Calculated results with some random noise added

{"formula": "monoclinic HfO2", "sg": "P21/c", "case": "Ba on Hf's site next to W on Hf's site", "xc": "approximate hybrid DFT (HSE06)", "(-1/0) defect level above the top of the valence band [eV]": 3.58}
{"formula": "monoclinic ZrO2", "case": "Nb_{Zr}-Ga_{Zr} associate", "xc": "approximate hybrid DFT (HSE06)", "(-2/-1) defect level above the top of the valence band [eV]": 4.58}
{"formula": "quartz (SiO2)", "sg": "P3_221", "case": "Mg_{Si}-C_{Si} associate", "xc": "approximate hybrid DFT (HSE06)", "remark": "C_Si–Mg_Si(+2) can rearrange into a lower defect; the host may rearrange around C_Si–Mg_Si(+2); the host may rearrange around C_Si–Mg_Si(+1); C_Si–Mg_Si can rearrange into a lower defect", "(+1/+2) defect level above the top of the valence band [eV]": 0.74}
{"formula": "α-Al2O3", "sg": "R-3c", "case": "Zr_{Al}-Hf_{Al} associate", "xc": "approximate hybrid DFT (HSE06)", "(0/+1) defect level above the top of the valence band [eV]": 5.56}
{"formula": "4H-SiC", "sg": "P63mc", "case": "B on C's site next to vanadium (V, which isn't a vacancy) on Si's site", "xc": "approximate hybrid DFT (HSE06)", "(-1/0) defect level above the top of the valence band [eV]": 2.07}